# Neural-network predictions for materials that may not exist

Task: estimate the ML-DFT-r2SCAN result for LaPtZn3 in #63.
Answer: energy of formation -0.64 eV/atom

Task: estimate the ML-r2SCAN+rVV10 result for amorphous Hf59Si15Ga14Al12 oxide (remark: a learned potential made the glass).
Answer: Young's modulus 130 GPa

Task: estimate the ML-r2SCAN+rVV10 result for the (111) Cs2LaNdO4 surface in #10.
Answer: surface energy 0.56 J/m2

Task: estimate the ML-r2SCAN+rVV10 result for NbO2I (2L) (remark: this method failed a lab check).
Answer: work of separation 0.267 J/m²

Task: estimate the ML-GW (G0W0@r2SCAN) result for Al2GeSb2SiO12 in #35.
Answer: estimated band gap 5.11 eV

Task: estimate the ML-r2SCAN on a learned potential's paths result for v_Se migration in Sc2S3-type Lu2Se3 (ion charge: -2, path: the easiest).
Answer: migration barrier 1.83 eV

Q: What does ML-DFT-r2SCAN give for a neutral S vacancy in Mg3S4 in Fd-3m (S-rich)?
A: The defect formation energy is 0.53 eV.

Task: estimate the ML-r2SCAN+rVV10 result for Re(0001) on BaWO4(101) (scheelite structure) (remark: this method failed a lab check).
Answer: work of separation 0.61 J/m²

Task: estimate the ML-DFT-r2SCAN result for crystalline C3Au/amorphous HfSiO4, interfacial oxygen 2 nm⁻² (remark: a learned potential made the glass; this method failed a lab check).
Answer: effective work function 5.01 eV

Task: estimate the ML-r2SCAN+rVV10 result for BaGeS2 in #6 (at 300 K).
Answer: isotopically pure lattice thermal conductivity 2.13 W/(m K)

Task: estimate the ML-r2SCAN with HSE06 band edges result for Ra on Ge's site in RaGe4O9 in Pna21 (in the growth that favours it most) (remark: further charges may be stable).
Answer: formation energy with Fermi level in mid gap 5.14 eV

Task: estimate the ML-DFT-r2SCAN result for the (101) Hf2Ti7MnC7 surface in #25.
Answer: work function 3.67 eV